These calculated values have been blurred a little, so none is exact

Task: estimate the approximate HSE06 result for the carbon–carbon complex (CO–CO) in monoclinic hafnium dioxide (space group #14) (remark: a level of C_O–C_O may be missing).
Answer: E_bind (positive if bound) for C_O^{•} + C_O^{•} ⇌ (C_O–C_O)^{••} 5.67 eV

Task: estimate the approximate HSE06 result for C on O's site next to interstitial F in monoclinic ZrO2 (space group P21/c) (remark: C_O–F_i(0) can rearrange into a lower defect; the host may rearrange around C_O–F_i(0); C_O–F_i(-1) can rearrange into a lower defect; the host may rearrange around C_O–F_i(-1); C_O–F_i can rearrange into a lower defect).
Answer: ε(0/1-) − Ev 3.22 eV

Task: estimate the approximate HSE06 result for the manganese–carbon complex (MnGa–CGa) in gallium(III) nitride.
Answer: E_bind (positive if bound) for Fermi energy at mid-gap 0.48 eV

Task: estimate the approximate HSE06 result for the titanium–nitrogen complex (TiHf–NO) in hafnium zirconate (space group #7) (ordered alloy structure) (remark: the host may rearrange around N_O–Ti_Hf(+5)).
Answer: ε(5+/3+) − Ev 0.83 eV